Estimates, from a fitted model

# ML-estimated band gap [eV]; ML-estimated atomic volume Ω [Å³]; ML-estimated dielectric constant; ML-estimated thermal conductivity [W/(cm K)]; ML-estimated enthalpy of formation ΔH_f [eV/atom]
Mg$_{3}$Bi$_{4}$Se$_{9}$: 0.69, 25.9, 60, 0.009, -0.69
K$_{3}$Ga$_{3}$Si$_{7}$Se$_{20}$: 2.8, 26.5, 9.5, 0.008, -0.81
CuSbPdSe$_{3}$: 0.70, 22.5, 25.7, 0.010, -0.31
Ba$_{5}$H$_{6}$C$_{2}$F$_{2}$: 2.3, 19.11, 12.1, 0.014, -1.22
Ba3InSe4Br [Pnma]: 2.8, 31.5, 12.5, 0.0068, -1.93
PrSi$_{4.5}$Ge$_{1.5}$S$_{8}$: 2.1, 22.8, 12.1, 0.012, -0.89
In$_{0.05}$Ga$_{0.95}$N: 3.1, 11.69, 10.0, 0.47, -0.68
Eu$_{4}$TiSe$_{4}$O$_{4}$: 0.8, 18.97, 20.0, 0.016, -2.66